BaSrCu₄Si₂ (space group No. 187); ML-DFT-r2SCAN; C11: 168 GPa
BaLaPt (space group No. 59); ML-r2SCAN+rVV10; C11: 54 GPa
LaAgAl2 (space group Cmcm); ML-DFT-r2SCAN; C11: 125 GPa
Ca₄IrAlSi₂ (space group No. 123); ML-DFT-r2SCAN; C11: 101 GPa
V₁₂ReOs₃ (space group No. 221); ML-DFT-r2SCAN; C11: 446 GPa
CrSiO₂N (space group No. 15); ML-DFT-r2SCAN; C11: 378 GPa
Zn₂HfTiN₄ (space group No. 9); ML-DFT-r2SCAN; C11: 270 GPa
DyZn3Mo2Rh10 (space group P4/mmm); ML-DFT-r2SCAN; C11: 339 GPa
Y₂Ni₂O₅ (space group No. 12); ML-DFT-r2SCAN; C11: 256 GPa
Sc₃PdAl₂ (space group No. 123); ML-DFT-r2SCAN; C11: 122 GPa
Ca₃Ga₂AgPd₄ (space group No. 129); ML-DFT-r2SCAN; C11: 103 GPa
Y₂Se₇Al₁₂ (space group No. 123); ML-DFT-r2SCAN; C11: 108 GPa
Sr10In20Co2Cu5Ir3 (space group Cm); ML-DFT-r2SCAN; C11: 82 GPa
AuV₂O₆ (space group No. 15); ML-r2SCAN+U; C11: 60 GPa
Cu₉GaZn₂ (space group No. 123); ML-DFT-r2SCAN; C11: 183 GPa
MnB4O7 (space group P-1); ML-r2SCAN+U; C11: 384 GPa